At the ML-DFT-r2SCAN level, LaSc(PO4)2 (space group P-3m1) shows a hole effective mass of 2.64 m0.

According to ML-DFT-HSE06, BaY2ZnS5 (space group I4/mcm, tetragonal) has a predicted bandgap of 2.21 eV.

At the ML-DFT-r2SCAN level, YHf2Ni9 (space group R-3m, rhombohedral) shows a rigidity modulus of 81 GPa.

At the ML-DFT-r2SCAN level, Ba3ZrSi2O9 (space group P-3m1, trigonal) shows a rigidity modulus of 108 GPa.